GaAs/In0.3125Ga0.6875As0.9375P0.0625 heterojunction grown on Hg0.4375Mg0.5625Se(001)
functional: ML-HSE06+SOC
remark: this method failed a lab check
conduction band offset ΔEc (positive if lower in the first layer): -0.14 eV

InGaP2(110) with a VCoSi overlayer
functional: ML-r2SCAN with HSE06 band edges
remark: this method failed a lab check
Schottky barrier height for electrons: 0.76 eV

monolayer Bi2Se3 on Au(111)
functional: ML-r2SCAN+rVV10 with HSE06 band edges
remark: this method failed a lab check
Schottky barrier height for electrons: -0.69 eV

GaZnIrRu (I-4m2)
functional: ML-r²SCAN
bulk modulus B0: 227 GPa